InNbS2 (P63/mmc) by ML-DFT-r2SCAN -> permittivity at 633 nm (ε2) 9.1
La5ZnTe4 (I4/m) by ML-r2SCAN+rVV10 -> net moment 0.001 μB/atom
Mg6Sc3Al2Sn11Mo12 (Fm-3) by ML-DFT-r2SCAN -> mean interband ε2 from 800 to 2500 nm 30.5
Sc4SbC2As (P-6m2) by ML-DFT-r2SCAN -> reflectance (450 nm) 44.6 %